Machine-learning estimates, not calculations

cubic Ni(111)/cubic GaSb(110) stack by ML-estimated r2SCAN+rVV10 (remark: this method failed a lab check: work of separation) => ideal work of separation 2.21 J m-2